Q: What does ML-HSE06 + SOC give for the InAs₀.₃₁₂₅P₀.₆₈₇₅/In₀.₃₇₅Al₀.₆₂₅P heterojunction on a (001) InP substrate (remark: this method failed a lab check)?
A: The conduction band offset of the second layer with respect to the first layer is 0.4 eV.

Q: What does ML-HSE06 + SOC give for the ZnTe/In₀.₄₃₇₅Ga₀.₅₆₂₅Sb heterojunction on a (110) GaSb substrate (remark: this method failed a lab check)?
A: The conduction band offset of the second layer with respect to the first layer is -0.7 eV.

Task: estimate the ML-HSE06 + SOC result for the AlAs₀.₇₅P₀.₂₅/AlAs₀.₅P₀.₁₈₇₅Sb₀.₃₁₂₅ heterojunction on a (001) GaAs₀.₈₁₂₅P₀.₁₈₇₅ substrate (remark: this method failed a lab check).
Answer: conduction band offset of the second layer with respect to the first layer 0.0 eV

Task: estimate the ML-HSE06 + SOC result for the In₀.₉₃₇₅Al₀.₀₆₂₅P/In₀.₃₁₂₅Ga₀.₆₈₇₅As₀.₅₆₂₅P₀.₄₃₇₅ heterojunction on a (110) InP substrate (remark: this method failed a lab check).
Answer: conduction band offset of the second layer with respect to the first layer -0.3 eV

Q: What does ML-HSE06 + SOC give for the ZnS/Ge heterojunction on a (001) ZnS₀.₇₅Te₀.₂₅ substrate (remark: this method failed a lab check)?
A: The conduction band offset of the second layer with respect to the first layer is -0.2 eV.

Task: estimate the ML-HSE06 + SOC result for GaSb/Al0.3125Ga0.6875Sb on ZnTe(001) (remark: this method failed a lab check).
Answer: conduction band offset of the second layer with respect to the first layer 0.2 eV

Task: estimate the ML-HSE06 + SOC result for the In₀.₁₂₅Ga₀.₈₇₅P/Al₀.₁₂₅Ga₀.₈₇₅P heterojunction on a (001) GaP substrate (remark: this method failed a lab check).
Answer: conduction band offset of the second layer with respect to the first layer 0.0 eV

Q: What does ML-HSE06 + SOC give for the In₀.₄₃₇₅Ga₀.₅₆₂₅As/Al₀.₅Ga₀.₅As₀.₄₃₇₅Sb₀.₅₆₂₅ heterojunction on a (001) InP substrate (remark: this method failed a lab check)?
A: The conduction band offset of the second layer with respect to the first layer is 1.0 eV.